ML estimates for possibly hypothetical materials (not calculations):

a β-AlxIn1−xGaO3 (x = 0.75)/β-Al0.5In0.25Ga1.25O3 heterostructure on β-In0.25Ga1.75O3(001) was studied in an ML model of a dielectric-dependent hybrid+SOC (remark: this method failed a lab check), where its valence-band offset (β-Al0.75In0.25GaO3 minus β-Al0.5In0.25Ga1.25O3) equals -0.08 eV.